Rough figures, taken from calculations and perturbed at random.

Question: For the H-N pair (H_i–N_O) in cubic Y2O3, what is the transition level above valence band (+3/0) in approximate r2SCAN? Answer: 0.25 eV.
Question: For the W-La pair (W_Hf–La_Zr) in HfZrO4 (Pc, no. 7, chemically ordered alloy), what is the transition level above valence band (+2/+1) in approximate r2SCAN? Answer: about 0.37 eV.
[approximate r2SCAN] The transition level above valence band (+1/-1) for the Ge-Ga pair (Ge_Al–Ga_Al) in wurtzite AlN is about 3.79 eV.
For the transition level above valence band (+1/-1) for the Cd-Be pair (Cd_Ga–Be_Ga) in wurtzite GaN (P6_3mc, no. 186) (remark: the host may rearrange around Be_Ga–Cd_Ga(+1)), the approximate HSE06 value is about 0.72 eV.
The entry for Al on Zr's site next to Si on Hf's site in HfZrO4 (Pc, an ordered alloy) (remark: some electrons of Al_Zr–Si_Hf(-2) may be the host's own; some electrons of Al_Zr–Si_Hf(-3) may be the host's own) records the approximate r2SCAN transition level above valence band (-2/-3) as 4.58 eV.
The entry for the H-W pair (H_i–W_Hf) in monoclinic HfO2 (P2_1/c, no. 14) records the approximate r2SCAN transition level above valence band (+1/0) as 2.34 eV.
For substitutional B on the C site in 4H-SiC, approximate r2SCAN gives the transition level above valence band (0/-1) as -0.3 eV.
The transition level above valence band (-1/-2) that approximate r2SCAN assigns to the Ta-Mg pair (Ta_Hf–Mg_Hf) in polar orthorhombic HfO2 (Pca2_1, no. 29) is about 3.7 eV.
Question: For the Zn-Ca pair (Zn_Al–Ca_Al) in sapphire (Al2O3), what is the transition level above valence band (-1/-2) in approximate HSE06? Answer: about 1.77 eV.
For the transition level above valence band (+2/+1) of substitutional N on the O site in theta-Al2O3 (C2/m, no. 12), approximate HSE06 yields 0.53 eV.
The approximate r2SCAN transition level above valence band (+1/0) for Ga on As's site next to Zn on Ga's site in zinc-blende GaAs (F-43m) is about 0.33 eV.
For C on O's site next to N on O's site in monoclinic ZrO2 (P21/c) (remark: a level of C_O–N_O may be missing), the approximate r2SCAN transition level above valence band (+5/+3) is 1.8 eV.
Approximate r2SCAN transition level above valence band (0/-1) for the Al-Al pair (Al_Sn–Al_Sn) in rutile SnO2 (P4_2/mnm, no. 136): -0.3 eV.
